Surrogate-model predictions

ML-predicted HSE06 run on m-HfO2, Si substituting for O in the first coordination shell of In substituting for Hf finished: binding energy of the -3 complex = 0.15 eV